All results below come from a machine-learned surrogate that estimates what the named method would give; none is a calculation or measurement. Some random noise has been added.

Within estimated r²SCAN, the segregation energy for an interstitial O atom at the silicon (001) face beneath a layer of Y₅Sn₃ (relaxed from COD 1527516) (remark: an idealized interface) comes to -0.53 eV.
For the rhodium (111)/O-terminated PtCoO₂ (0001) interface with S at 1.00 monolayer coverage (remark: not checked against measurements), the estimated r²SCAN relaxed adhesion energy (work per area to split the interface, minimized over which surface keeps the impurity) is about 0.4 J m⁻².
Q: What is the estimated r2SCAN+rVV10 separation energy per unit area (after relaxation, impurity kept on the side that minimizes the energy) for a film of rhenium (0001) on dimolybdenum carbide (111) with N at 8.2 atoms per nm² at the interface (remark: this method has passed no lab check, and failed one on pairs that react)? A: about 3.0 J m⁻².
If you need the segregation energy (energy change on moving the dopant from inside the semiconductor to its most stable interface site) for an interface between CaGe and SiGe (001) containing a single N atom replacing Si (remark: an idealized interface), estimated r²SCAN gives -0.85 eV.
We consider the interface between cadmium (0001) and TiO2-terminated barium titanate (001) containing S at 10.5 atoms per nm² (remark: not checked against measurements), for which the estimated r²SCAN work of separation is 0.0 J m⁻².
For Cu at an interstitial site adjacent to Bi replacing As in B3 AlAs, estimated HSE gives the E_bind (> 0 is attractive) for neutral defects as -0.1 eV.
For a vacancy of Cd next to Cr on Cd's site in zinc-blende CdTe (F-43m), the estimated HSE binding energy (energy released on pairing) for neutral defects is 1.1 eV.
For the E<sub>b</sub> for neutral defects (isolated defects minus complex) for Te on O's site next to interstitial S in Si2N2O (Cmc21), the estimated HSE value is about 0.5 eV.
At the estimated HSE level, the binding energy of the complex (positive = bound) for neutral defects for interstitial O next to interstitial vanadium in alpha-SnO (P4/nmm) is 0.79 eV.
The value we adopt for the estimated r²SCAN film-substrate work of separation (including relaxation, with the impurity remaining on the surface where it is more stable) of a layer of bismuth (0001) on a substrate of MoN-terminated molybdenum mononitride (112̄0) with F at a coverage of 3/4 ML sandwiched between them (remark: not checked against measurements) is 0.1 J m⁻².
The entry for H on O's site next to interstitial Au in rhombohedral LaAlO3 (R-3c) records the estimated HSE binding energy (positive if they attract) (between neutral defects) as 1.76 eV.
With the estimated r²SCAN functional, the interface segregation energy for an interstitial Fe atom at the interface of silicon (001) with an overlayer of a-ScTaO₄ (remark: an idealized interface; a learned potential made the glass) works out to 0.1 eV.
